Surrogate-model predictions

[ML-estimated r²SCAN+rVV10] NbIr(100) on TaB2(0001): work of separation = 5.8 J/m²
[ML-estimated r²SCAN+rVV10] Ce(001) deposited on Y-terminated YB2(0001) (remark: this method has passed no lab check, and failed one on pairs that react): work of separation = 1.76 J/m²
[ML-estimated r²SCAN+rVV10] V2O5(001) on tetragonal ZrO2(001): work of separation = 0.45 J/m²
[ML-estimated r²SCAN+rVV10] Fm-3m ScB12(110) on C2/c Cu6Sn5(001): work of separation = 2.42 J/m²
[ML-estimated r²SCAN+rVV10] Fm-3m LaH2(111) on I4/m Nb5Se4(110): work of separation = 1.33 J/m²
[ML-estimated r²SCAN+rVV10] AgInSe2(110) on TiS2(0001): work of separation = 0.25 J/m²
[ML-estimated r²SCAN+rVV10] TiB(001) on V3Si(100): work of separation = 5.01 J/m²
[ML-estimated r²SCAN+rVV10] SnO(001) on SrWO4(001): work of separation = 0.45 J/m²
[ML-estimated r²SCAN+rVV10] Fm-3m Pd(110) on Pnma NiGe(101): work of separation = 3.91 J/m²
[ML-estimated r²SCAN+rVV10] Mo(110) on Li2Te(111) (remark: this method failed a lab check: work of separation): work of separation = 0.98 J/m²
[ML-estimated r²SCAN+rVV10] FePt(100) on Sn(101): work of separation = 3.36 J/m²
[ML-estimated r²SCAN+rVV10] Li(110) on Cu(100): work of separation = 2.05 J/m²
[ML-estimated r²SCAN+rVV10] Ag(111) deposited on rutile-structured SiO2(100) (remark: this method failed a lab check: a work of adhesion's change between two substrates): work of separation = 0.45 J/m²
[ML-estimated r²SCAN+rVV10] RuO2(110) on YNi2(100): work of separation = 3.61 J/m²
[ML-estimated r²SCAN+rVV10] HoMg(110) on AlSb(110) (remark: this method failed a lab check: work of separation): work of separation = 1.74 J/m²
[ML-estimated r²SCAN+rVV10] I4/mmm Sr3Ti2O7(001) on I-42m Cu2CdSnTe4(103): work of separation = 0.36 J/m²